Values estimated by a neural network.

When a MgB2(10-11) [P6/mmm]/Cu15Si4(110) [I-43d] junction is calculated with ML-r2SCAN+rVV10 (remark: this method failed a lab check), the work of separation is 2.7 J/m². When a CuS2(100) [Pa-3]/BaMg2P2(10-11) [P-3m1] junction is calculated with ML-r2SCAN+rVV10 (remark: this method failed a lab check), the work of separation is 0.7 J/m².